AlₓGa₁₋ₓAs (x = 0.75)/InₓGa₁₋ₓAs (x = 0.375) interface, coherently strained to (110)-oriented GaAs by ML-HSE06 + spin-orbit coupling (remark: this method failed a lab check) → band offset VBM(Al₀.₇₅Ga₀.₂₅As) − VBM(In₀.₃₇₅Ga₀.₆₂₅As) -0.61 eV
BiBO₃ (space group P1̄, No. 2) by ML-HSE06 → ion-clamped dielectric constant 4.05
As₁₀Se₄S₈₆ glass by ML-r2SCAN with HSE06's shift (remark: a learned potential made the glass; this method failed a lab check) → estimated band gap energy by the Tauc method 2.29 eV
ScTaO4 (space group C2/c), Sc on Ta's site, in the growth that favours it most by ML-r2SCAN with HSE06 band edges (remark: further charges may be stable) → energy of defect formation with the Fermi level at the gap centre 0.11 eV
TiIr on amorphous SiO2 by ML-r²SCAN (remark: a learned potential made the glass) → work of separation with slabs frozen at the interface geometry 2.08 J m-2
Cu₃Al(100) [Pmmn]/Sr₂Si(100) [Pnma] Schottky contact by ML-r2SCAN+rVV10 with HSE06 band edges (remark: this method failed a lab check) → n-type barrier height 0.35 eV
intermetallic Re₆RuPt (space group P3̄m1, No. 164) by ML-r²SCAN → modulus of rigidity 200 GPa
FrNaSmTaO₅ (space group P4/nmm, No. 129), at 300 K by ML-r²SCAN → phonon thermal conductivity of the isotopically pure crystal 2.64 W m-1 K-1
TiPt3 on Si(110), with segregated Li by ML-r2SCAN with HSE06 band edges (remark: this method failed a lab check) → n-type barrier height 0.60 eV
Te₂AsPO₁₁ (space group P1̄, No. 2), N incorporated on the O sublattice by ML-HSE06 (remark: further charges may be stable) → (+/0) CTL above the VBM 0.87 eV
ordered Hf₀.₅Ti₀.₅N (space group P4/mmm, No. 123) by ML-PBEsol + spin-orbit coupling → electrical resistivity at 300 K 17.9 micro-ohm cm
LiGeO2F (space group P21/m), neutral Ge vacancy, Ge-rich by ML-r²SCAN → defect formation enthalpy ΔHf 10.05 eV
InₓGa₁₋ₓAs (x = 0.5625)/InₓGa₁₋ₓP (x = 0.875) interface, coherently strained to (001)-oriented InAs₀.₅₆₂₅P₀.₄₃₇₅ by ML-HSE06 + spin-orbit coupling (remark: this method failed a lab check) → band offset VBM(In₀.₅₆₂₅Ga₀.₄₃₇₅As) − VBM(In₀.₈₇₅Ga₀.₁₂₅P) 0.34 eV
Sr₂VO₃(PO₄) (space group Cm, No. 8), Sr/V site exchange, charge: 0 by ML-r²SCAN → energy cost of swapping two nearby atoms 5.86 eV
lanthanum iron bismuth germanide LaFe₃₅Bi₂₂Ge₆ (space group Cmmm, No. 65), (001) face by ML-RPBE → RPBE adsorption energy of H₂O -0.26 eV
Ba6AgN2 (space group C2/m), (001) surface by ML-r²SCAN → Ead of N using r²SCAN -0.42 eV
monolayer SnS2 on TaS2 by ML-r2SCAN+rVV10 with HSE06 band edges (remark: this method failed a lab check) → n-type barrier height 1.11 eV
intermetallic ZrMnOs₆ (space group P6₃/mmc, No. 194) by ML-r²SCAN → bulk modulus B 299 GPa
34.2La₂O₃·48.3TiO₂·17.4ZrO₂ glass by ML-r2SCAN+rVV10 (remark: a learned potential made the glass) → formation energy E_f -3.65 eV atom⁻¹
calcium scandium titanium nitride Ca₈Sc₉Ti₃N₁₆ (space group Cmmm, No. 65) by ML-GGA-PBEsol → bulk modulus B 118 GPa
58GeO₂·32SnO₂·10ZnO glass by ML-r²SCAN (remark: a learned potential made the glass) → static relative permittivity εr 10.0
rutile-type SnO₂(110)/Ce(111) interface by ML-r2SCAN+rVV10 (remark: this method failed a lab check) → work of separation 3.57 J m-2
In₀.₃₁₂₅Ga₀.₆₈₇₅P₀.₂₅Sb₀.₇₅/AlAs₁₋ₓSbₓ (x = 0.4375) interface, coherently strained to (110)-oriented InP by ML-HSE06 + spin-orbit coupling (remark: this method failed a lab check) → band offset VBM(In₀.₃₁₂₅Ga₀.₆₈₇₅P₀.₂₅Sb₀.₇₅) − VBM(AlAs₀.₅₆₂₅Sb₀.₄₃₇₅) 0.82 eV
V12Al3Li (space group Pmmm) by ML-r²SCAN → enthalpy of formation -0.08 eV atom⁻¹